ML-r2SCAN meta-GGA predicts that Ca2Zr7MnB3P4 (space group #71) has a R(450 nm) of 42 %.
ML-r2SCAN meta-GGA gives ScBiGa (space group #69) a R(450 nm) of 57 %.
ML-r2SCAN+rVV10 gives Ba6Bi9Pd2Au12 (space group #164) a R(450 nm) of 48 %.
ML-r2SCAN meta-GGA predicts that BaRu2 (space group #191) has a R(450 nm) of 53 %.
ML-r2SCAN meta-GGA gives Ca2YCu2Si4Ir2 (space group #8) a R(450 nm) of 42 %.
ML-r2SCAN meta-GGA predicts that Ba2Mg3Al (space group #166) has a R(450 nm) of 54 %.
ML-r2SCAN meta-GGA predicts that Pb5TeSe5 (space group C2/m) has a R(450 nm) of 53 %.
ML-r2SCAN meta-GGA predicts that FeZr2B (space group #166) has a R(450 nm) of 51 %.
ML-r2SCAN meta-GGA gives Ca6IrZn5 (space group Cmmm) a R(450 nm) of 50 %.
ML-r2SCAN meta-GGA predicts that Nb3NiIr2 (space group #123) has a R(450 nm) of 59 %.
ML-r2SCAN meta-GGA gives Sr2AgSi5 (space group #121) a R(450 nm) of 49 %.
ML-r2SCAN meta-GGA predicts that NbIr2Cu (space group #139) has a R(450 nm) of 57 %.
ML-r2SCAN meta-GGA gives Mg4Rh3Co (space group #139) a R(450 nm) of 53 %.
ML-r2SCAN meta-GGA predicts that Sc4Sb2AsS (space group #10) has a R(450 nm) of 40 %.
ML-r2SCAN meta-GGA predicts that ScCu4Pd (space group #216) has a R(450 nm) of 55 %.
ML-r2SCAN meta-GGA gives Cu4Zn3Al2 (space group R-3m) a R(450 nm) of 63 %.
ML-r2SCAN meta-GGA gives SrMgInSn2 (space group #119) a R(450 nm) of 59 %.
ML-r2SCAN meta-GGA predicts that ScRu2Rh8 (space group #12) has a R(450 nm) of 72 %.
ML-r2SCAN meta-GGA gives NiPd2Bi4 (space group #189) a R(450 nm) of 62 %.
ML-r2SCAN meta-GGA predicts that Rh5Pd3Sn2 (space group #156) has a R(450 nm) of 59 %.
ML-r2SCAN meta-GGA gives In7Ga3Sn2 (space group #10) a R(450 nm) of 83 %.
ML-r2SCAN meta-GGA predicts that EuNiClO6 (space group P312) has a R(450 nm) of 13 %.
ML-r2SCAN meta-GGA predicts that V5Cr4Zn (space group #123) has a R(450 nm) of 58 %.
ML-r2SCAN+rVV10 gives AlSn3P4 (space group #123) a R(450 nm) of 55 %.